Formula & Space group & Case & Method & Remark & (+/0) charge transition level above the VBM [eV] \\
\hline
monoclinic MgZn2Se3 & No. 9 & point defect Cu_Mg & ML-r²SCAN with HSE06 band edges & further charges may be stable & 0.25 \\
AgInTeS & Cc & O on Te's site & ML-HSE06 & further charges may be stable & 0.01 \\
fergusonite GdNbO4 & - & point defect V_O & ML-DD-RSH-CAM & further charges may be stable & 4.61 \\
monoclinic NaPbB5O9 & No. 14 & point defect Zn_Na & ML-DD-RSH-CAM & further charges may be stable & 5.85 \\
BaZnAsF & P4/nmm & interstitial H & ML-HSE06 & further charges may be stable & 1.01 \\
tetragonal SrSiN2 & No. 129 & point defect Sr_i & ML-HSE06 & further charges may be stable & 3.19 \\
orthorhombic MgZnS2 & No. 31 & point defect Al_Zn & ML-HSE06 & further charges may be stable & 3.82 \\
cubic PbSe & No. 225 & point defect F_Se & ML-r²SCAN+rVV10 with HSE06 band edges & further charges may be stable & 0.69 \\